Calculated results with some random noise added

Formula; Symmetry; System; Functional; Remark; Result
monoclinic HfO2; P21/c; Sn atom occupying a Hf site paired with a N atom at an interstitial site; approximate HSE06; -; ε(-1/-3) above the valence band maximum 3.4 eV
α-Al2O3; -; nearest-neighbor pair of a vacant Al site and Y replacing an Al atom; approximate HSE06; "Y_Al–v_Al(+2) can rearrange into a lower defect; the host may rearrange around Y_Al–v_Al(+2); Y_Al–v_Al(+1) can rearrange into a lower defect; the host may rearrange around Y_Al–v_Al(+1); Y_Al–v_Al can rearrange into a lower defect"; +2/+1 level relative to the VBM 0.84 eV
monoclinic ZrO2; -; nearest-neighbor pair of substitutional N on the O sublattice and Hf at a Zr site; approximate HSE06; -; +2/-1 level, VBM-referenced 1.64 eV
monoclinic Ga2O3; -; interstitial H in the first coordination shell of the Ge-on-Ga substitution; approximate HSE06; -; binding energy (positive if they attract) (Fermi level at the conduction band's bottom) 0.64 eV